# Values estimated by a neural network for known or invented materials

monoclinic Np3LiK2Se6 (C2/m, #12) was studied in ML-r²SCAN+rVV10 shifted to the HSE06 gap, where its theoretical maximum power conversion efficiency of a 0.5 μm thick solar cell from direct absorption equals 26.1 %.